Crystal & Method & Remark & Ideal work of separation [J/m2] \\
\hline
Mg(0001) bonded to MgCO$_3$(10$\bar{1}$4) & ML-r²SCAN+rVV10 & this method failed a lab check & 0.4 \\
In(101) on Mo-ended Mo2B(001) (CuAl2 structure) & ML-r²SCAN+rVV10 & this method failed a lab check & 3.0 \\
Al(111) bonded to Sn-terminated Zr$_2$SnC(0001) & ML-r²SCAN+rVV10 & this method failed a lab check & 1.8 \\
Al$_3$Sc(111) bonded to YOF(0001) & ML-r²SCAN+rVV10 & this method failed a lab check & 0.4 \\
CuPd(110) bonded to CoSi(001) & ML-r²SCAN+rVV10 & this method failed a lab check & 3.5 \\
W(110) bonded to YB$_6$(111) & ML-r²SCAN+rVV10 & this method failed a lab check & 3.5 \\
TiN(001) bonded to Al-terminated Ti$_2$AlN(0001) & ML-r²SCAN+rVV10 & this method failed a lab check & 1.5 \\
Ce(001) bonded to ZnO(10$\bar{1}$0) & ML-r²SCAN+rVV10 & this method failed a lab check & 2.4 \\